Q: What does ML-r²SCAN shifted to the HSE06 gap give for AgUSbO6 [Imma]?
A: The long-wavelength refractive-index anisotropy is 0.048.

Task: estimate the ML-r²SCAN+rVV10 shifted to the HSE06 gap result for C2O7S [C2, #5].
Answer: long-wavelength refractive-index anisotropy 0.136

Task: estimate the ML-r²SCAN shifted to the HSE06 gap result for sodium thallium ruthenium fluoride (NaTlRuF6) [P312, #149].
Answer: long-wavelength refractive-index anisotropy 0.0130

Q: What does ML-r²SCAN shifted to the HSE06 gap give for Rb3V5O14 [P31m]?
A: The long-wavelength refractive-index anisotropy is 0.114.

Q: What does ML-r²SCAN+rVV10 shifted to the HSE06 gap give for C8H8N8S2Zn [P-1]?
A: The long-wavelength refractive-index anisotropy is 0.30.

Task: estimate the ML-r²SCAN shifted to the HSE06 gap result for Na3Ag5Br8 [R-3m].
Answer: long-wavelength refractive-index anisotropy 0.0036

Q: What does ML-r²SCAN shifted to the HSE06 gap give for BiRbGeO4 [P2_1/m, #11]?
A: The long-wavelength refractive-index anisotropy is 0.064.

Task: estimate the ML-r²SCAN shifted to the HSE06 gap result for TiCdCu2TeS3 [Cm, #8].
Answer: long-wavelength refractive-index anisotropy 0.197

Task: estimate the ML-r²SCAN shifted to the HSE06 gap + spin-orbit coupling result for BaSrPo2 [R-3m].
Answer: long-wavelength refractive-index anisotropy 0.0066

Q: What does ML-r²SCAN shifted to the HSE06 gap give for ZnTlBO3 [P-1, #2]?
A: The long-wavelength refractive-index anisotropy is 0.069.

Q: What does ML-r²SCAN+U shifted to the HSE06 gap give for cesium nickel oxide (Cs4Ni3O6) [P-1, #2]?
A: The long-wavelength refractive-index anisotropy is 0.40.

Q: What does ML-r²SCAN+rVV10 shifted to the HSE06 gap give for C16H15AgClN3 [P-1]?
A: The long-wavelength refractive-index anisotropy is 0.36.

Task: estimate the ML-r²SCAN+U shifted to the HSE06 gap result for Mo2O13Sn3 [P-1, #2].
Answer: long-wavelength refractive-index anisotropy 0.079

Q: What does ML-r²SCAN shifted to the HSE06 gap give for Ag3Al2F9 [R-3c]?
A: The long-wavelength refractive-index anisotropy is 0.0088.

Q: What does ML-r²SCAN+rVV10 shifted to the HSE06 gap give for Ag2KAsBr6 [R3, #146]?
A: The long-wavelength refractive-index anisotropy is 0.035.

Q: What does ML-r²SCAN+U+rVV10 shifted to the HSE06 gap give for TlSe2O2F7 [P-1, #2]?
A: The long-wavelength refractive-index anisotropy is 0.099.

Q: What does ML-r²SCAN+rVV10 shifted to the HSE06 gap give for Si12SbTe24As7 [P2_1, #4]?
A: The long-wavelength refractive-index anisotropy is 0.30.

Q: What does ML-r²SCAN shifted to the HSE06 gap give for PaK2SbO6 [P4mm, #99]?
A: The long-wavelength refractive-index anisotropy is 0.0161.

Q: What does ML-r²SCAN+rVV10 shifted to the HSE06 gap give for Na2InPuO4 [P2/m]?
A: The long-wavelength refractive-index anisotropy is 0.247.

Q: What does ML-r²SCAN+rVV10 shifted to the HSE06 gap give for C11H10Cu2I2N2S [P-1, #2]?
A: The long-wavelength refractive-index anisotropy is 0.30.

Q: What does ML-r²SCAN+rVV10 shifted to the HSE06 gap give for GaTe3C2S [P1]?
A: The long-wavelength refractive-index anisotropy is 0.87.

Q: What does ML-r²SCAN shifted to the HSE06 gap give for ScK3Sb2O6 [P-3m1, #164]?
A: The long-wavelength refractive-index anisotropy is 0.097.

Q: What does ML-r²SCAN+rVV10 shifted to the HSE06 gap give for ZrO4C [P-1, #2]?
A: The long-wavelength refractive-index anisotropy is 0.154.

Q: What does ML-r²SCAN+U shifted to the HSE06 gap give for barium zirconium chromium oxide (Ba3ZrCr2O9) [P-3m1, #164]?
A: The long-wavelength refractive-index anisotropy is 0.149.

Q: What does ML-r²SCAN+rVV10 shifted to the HSE06 gap give for lithium protactinium chloride (Li2PaCl6) [P4_2/mnm, #136]?
A: The long-wavelength refractive-index anisotropy is 0.0247.

Q: What does ML-r²SCAN shifted to the HSE06 gap give for dolomite-type MgSnB2O6?
A: The long-wavelength refractive-index anisotropy is 0.079.

Task: estimate the ML-r²SCAN+rVV10 shifted to the HSE06 gap result for thorium titanium sulfide (ThTiS4) [P2/m, #10].
Answer: long-wavelength refractive-index anisotropy 0.42

Task: estimate the ML-r²SCAN shifted to the HSE06 gap result for LiSF5 [Cc, #9].
Answer: long-wavelength refractive-index anisotropy 0.118

Q: What does ML-r²SCAN shifted to the HSE06 gap give for AlTlTeO6 [P-1, #2]?
A: The long-wavelength refractive-index anisotropy is 0.047.

Task: estimate the ML-r²SCAN shifted to the HSE06 gap result for dysprosium molybdenum oxide (Dy2MoO6) [P2/c, #13].
Answer: long-wavelength refractive-index anisotropy 0.081

Task: estimate the ML-r²SCAN shifted to the HSE06 gap result for strontium tantalum vanadium oxide (SrTa2V2O11) [Cm, #8].
Answer: long-wavelength refractive-index anisotropy 0.033

Task: estimate the ML-r²SCAN+rVV10 shifted to the HSE06 gap result for Pb11H11BrO2 [P-1, #2].
Answer: long-wavelength refractive-index anisotropy 0.176